# Approximate values from a learned model for real and hypothetical materials (not simulated directly)

With ML-r²SCAN, we obtain for ordered InSb₀.₁₂₅As₀.₈₇₅ (F-43m, No. 216) a phonon contribution to the static permittivity of 2.92. Calculations on Cs₄SnSb₂F₁₄ (P-1, No. 2) with ML-r²SCAN yield a phonon contribution to the static permittivity of 5.8. With ML-r²SCAN, we obtain for RaEr2Hg4Cl2O6 (C2/m) a phonon contribution to the static permittivity of 8.4. With ML-r2SCAN+U and HSE06, we obtain for Ra₄MnSn₃O₁₂ (Im-3m, No. 229) a phonon contribution to the static permittivity of 18.4. With ML-r²SCAN, we obtain for KWO₂F₃ (Imma, No. 74) a phonon contribution to the static permittivity of 4.35. Calculations on SrPb₂Se₃ (Immm, No. 71) with ML-r2SCAN and r2SCAN+rVV10 yield a phonon contribution to the static permittivity of 68. With ML-r²SCAN, we obtain for K₃ScCl₆ (R-3m, No. 166) a phonon contribution to the static permittivity of 3.96. Calculations on ordered BeS₀.₅Se₀.₅ (I-42d, No. 122) with ML-r²SCAN yield a phonon contribution to the static permittivity of 1.96. With ML-r2SCAN and r2SCAN+rVV10, we obtain for B22P3Se4 (P-3m1) a phonon contribution to the static permittivity of 0.273. Calculations on RbAu₃Se₂ (P-3m1, No. 164) with ML-r2SCAN and r2SCAN+rVV10 yield a phonon contribution to the static permittivity of 2.64. Calculations on Bi₃Fe₂GaO₉ (Cc, No. 9) with ML-r2SCAN+U and HSE06 yield a phonon contribution to the static permittivity of 38.0. With ML-r2SCAN+U and HSE06, we obtain for LuYMgSnO₆ (R3, No. 146) a phonon contribution to the static permittivity of 10.8.